Learned estimates of DFT results for possibly hypothetical materials.

With ML-r2SCAN, we obtain for PtCaGeSi₂ in I4mm a plasmonic quality −ε1/ε2 at 633 nm of 0.15.
With ML-r²SCAN with HSE06 band edges, we obtain for H at an interstitial site (Hᵢ) in ZnSrAsF in P4/nmm (under the most favorable growth conditions for the defect) (remark: further charges may be stable) a formation energy with Fermi level at valence band top (charge +1) of 1.20 eV.
Calculations on Li₂O₃ in Fdd2 (at T = 300 K) with ML-r2SCAN yield a median speed (heat carriers) of 3.57 km/s.
With ML-r2SCAN, we obtain for TmCo6Al2 in P-6m2 a resistivity times mean free path along worst axis of 15.6 ×10⁻¹⁶ Ω m².
Calculations on the In₀.₂₅Al₀.₃₁₂₅Ga₀.₄₃₇₅N/Ga₀.₇₅In₀.₂₅N interface, (101̄0) orientation, at the in-plane lattice constant of Al₀.₅₆₂₅Ga₀.₄₃₇₅N with ML-HSE06 + SOC yield a predicted second layer's gap of 2.30 eV.
Calculations on Sc3Ir2Cd4 in P-6 with ML-r2SCAN yield a cohesive energy with spin-orbit coupling of 3.77 eV/atom.
Calculations on Ga₂Ir₃Ti in P4/mmm with ML-r2SCAN yield a unscreened plasma energy of free electrons of 5.54 eV.
Calculations on ZrCuNaS₃ in Pnma with ML-r²SCAN+rVV10 yield a mean sound speed of 2.76 km/s.
With ML-r²SCAN+rVV10, we obtain for Au2S in P4/nmm (at 300 K) a median free path (heat carriers) of 10.1 nm.
Calculations on Pd₃Ni₂Mn₄ in C2/m with ML-r2SCAN yield a net moment of 0.000 μB per atom.
Calculations on PdSiSe₄ in P6₃mc with ML-r²SCAN+rVV10 yield a states at Fermi level with spin-orbit coupling of 0.124 per eV per atom.
Calculations on Nb₄Ge₃ in Pnma with ML-r2SCAN yield a states at Fermi level of 0.503 per eV per atom.
With ML-r²SCAN+rVV10, we obtain for Na₂HI in R3̄m a distance to the next conduction band of 1.33 eV.
Calculations on V₂SrO₆ in C2/c with ML-r2SCAN yield a highest polar longitudinal frequency of 1038 cm-1.
With ML-r2SCAN, we obtain for SnCuPtFe in F4̄3m an interband ε2 (1.5 eV) of 23.4.
With ML-r²SCAN+U, we obtain for Ca5CuO6 in C2/m a largest spin moment within a sphere of 0.74 μB.